Learned estimates of DFT results for known or invented materials:

Crystal  Symmetry  Method  Result
PbBaS2  P4/mmm, no. 123  ML-r²SCAN+rVV10  effective mass of holes 0.217 mₑ
PbSn2F8  C2/m, no. 12  ML-r²SCAN+rVV10  effective mass of holes 2.20 mₑ
PuNp2Rb2Se6  C2/m, no. 12  ML-r²SCAN+rVV10  effective mass of holes 3.4 mₑ
Sb10H14P2O3  P-1  ML-r²SCAN+rVV10  effective mass of holes 1.02 mₑ
Mg2B2O5  Pa-3, no. 205  ML-r²SCAN+U  effective mass of holes 7.7 mₑ
VNiTlBr6  P2_1, no. 4  ML-r²SCAN+U+rVV10  effective mass of holes 3.10 mₑ
C9H3Cl3N4O5  P2_1, no. 4  ML-r²SCAN+rVV10  effective mass of holes 7.7 mₑ
C4H8Cl3NO  Cc, no. 9  ML-r²SCAN+rVV10  effective mass of holes 10.4 mₑ
C6H8N2O6  I4mm, no. 107  ML-r²SCAN+rVV10, without spin-orbit coupling, averaged at 300 K, over all directions  average hole effective mass 5.1 mₑ
C13H14FNO6  P-1, no. 2  ML-r²SCAN+rVV10  effective mass of holes 12.4 mₑ
C10H14Cl2O2S  Pmc2_1, no. 26  ML-r²SCAN+rVV10  effective mass of holes 9.4 mₑ
PbTiKCl6  C2/c, no. 15  ML-r²SCAN+U+rVV10  effective mass of holes 9.4 mₑ